Compound; Symmetry; Functional; D(EF) [per eV per atom]
Nb3MoCo2; Fmm2; ML-r²SCAN; 0.84
ZrTiCu2Ni; Pmmm; ML-r²SCAN; 0.72
Ag3PuCl8; C2/m; ML-r2SCAN+rVV10; 0.508
Hf8CoPd9Sn8; F-43m; ML-r²SCAN; 0.229
MgPdAu2; Pmmn; ML-r²SCAN; 0.286
Ag2Ni2PtO6; C2/m; ML-r2SCAN+U; 0.313
ZrRh2IrB; P4/mmm; ML-r²SCAN; 0.0359
Cs2Pt5Ag5; Pmmm; ML-r²SCAN; 0.340
Sr6FePd; C2/m; ML-r2SCAN+rVV10; 0.712
Hf2CuAl3; P6_3/mmc; ML-r²SCAN; 0.565
Ba2Ca6Au; Fm-3m; ML-r²SCAN; 0.88
V8FeZn3; P4/mmm; ML-r²SCAN; 0.72
Zr2Pd9Au; P4/mmm; ML-r²SCAN; 0.347
HfAu2Zn3; P6/mmm; ML-r²SCAN; 0.293
OIr15; I4_1/amd; ML-r²SCAN; 0.91
Ta6SnTe2; I4mm; ML-r²SCAN; 0.581